Estimates for ideal, clean interfaces

| Crystal | Functional | Remark | Result |
|---|---|---|---|
| hexagonal TaB2(10-12)/trigonal IrGe4(10-11) interface | ML-r2SCAN+rVV10 | - | ideal work of separation (W_sep) 2.65 J/m2 |
| P21/c Ag2SiS3(001) on I-42d MgGeP2(110) | ML-r2SCAN+rVV10 | - | ideal work of separation (W_sep) 0.55 J/m2 |
| delafossite PtCoO2(0001)/fcc Pd(111) interface | ML-r2SCAN+rVV10 | - | ideal work of separation (W_sep) 5.1 J/m2 |
| cubic AgBr(111)/rhombohedral NiBr2(0001) interface | ML-r2SCAN+rVV10 | - | ideal work of separation (W_sep) 0.25 J/m2 |
| MAX-phase Ti2AlN(0001)/cubic ScN(100) interface | ML-r2SCAN+rVV10 | this method failed a lab check: work of separation | ideal work of separation (W_sep) 2.19 J/m2 |
| Ni(111)/SrF2(110) stack | ML-r2SCAN+rVV10 | this method failed a lab check: a work of adhesion's change between two substrates | separation work 0.53 J/m2 |
| tetragonal ZnP2(001)/antiperovskite Sr3BiN(110) interface | ML-r2SCAN+rVV10 | - | ideal work of separation (W_sep) 0.82 J/m2 |
| cubic NbO(100)/hexagonal PtSn(10-10) interface | ML-r2SCAN+rVV10 | - | ideal work of separation (W_sep) 2.18 J/m2 |
| fcc Cu(100)/ilmenite-type CaSnO3(10-14) interface | ML-r2SCAN+rVV10 | this method failed a lab check: work of separation | ideal work of separation (W_sep) 1.24 J/m2 |
| orthorhombic SrNbO3(010)/tetragonal BaZrN2(001) interface | ML-r2SCAN+rVV10 | this method failed a lab check: work of separation | ideal work of separation (W_sep) 3.18 J/m2 |
| I4/mmm VNi3(101) on R-3m RbNdSe2(0001) | ML-r2SCAN+rVV10 | this method failed a lab check: work of separation | ideal work of separation (W_sep) 0.58 J/m2 |
| cubic HfRu(110)/tetragonal ZrO2(100) interface | ML-r2SCAN+rVV10 | this method failed a lab check: work of separation | ideal work of separation (W_sep) 2.08 J/m2 |
| cubic CdTe(100)/cubic SiC2N4(100) interface | ML-r2SCAN+rVV10 | - | ideal work of separation (W_sep) 1.32 J/m2 |
| Rh(111)/Nb2C(0001) stack | ML-r2SCAN+rVV10 | this method has passed no lab check, and failed one on pairs that react | separation work 6.01 J/m2 |
| CsCl-type LiTl(110)/tetragonal ZrAl3(001) interface | ML-r2SCAN+rVV10 | - | ideal work of separation (W_sep) 1.49 J/m2 |
| tetragonal PaAs2(001)/orthorhombic SnS(100) interface | ML-r2SCAN+rVV10 | this method failed a lab check: work of separation | ideal work of separation (W_sep) 0.47 J/m2 |
| Ca(001)/CaWO4(001) stack | ML-r2SCAN+rVV10 | this method failed a lab check: a work of adhesion's change between two substrates | separation work 1.27 J/m2 |
| P63/mmc Ti2GaC(0001) on C2/m Ga4GeO8(20-1) | ML-r2SCAN+rVV10 | this method failed a lab check: work of separation | ideal work of separation (W_sep) 3.03 J/m2 |
| cubic ScSe(100)/fcc Pd(111) interface | ML-r2SCAN+rVV10 | - | ideal work of separation (W_sep) 3.05 J/m2 |
| P63/mmc MoSe2(0001) on P63/mmc Al5C3N(0001) | ML-r2SCAN+rVV10 | - | ideal work of separation (W_sep) 0.6 J/m2 |
| orthorhombic AlGaN2(010) [wurtzite (10-10)]/orthorhombic Sr2Si(100) interface | ML-r2SCAN+rVV10 | - | ideal work of separation (W_sep) 1.54 J/m2 |
| Im-3m W(100) on P4/mmm PdHg(110) | ML-r2SCAN+rVV10 | - | ideal work of separation (W_sep) 3.29 J/m2 |
| η′-Cu6Sn5(001)/cubic PrN(100) interface | ML-r2SCAN+rVV10 | this method failed a lab check: work of separation | ideal work of separation (W_sep) 1.38 J/m2 |
| tetragonal MnIr(112)/hexagonal TaB2(10-11) interface | ML-r2SCAN+rVV10 | - | ideal work of separation (W_sep) 3.59 J/m2 |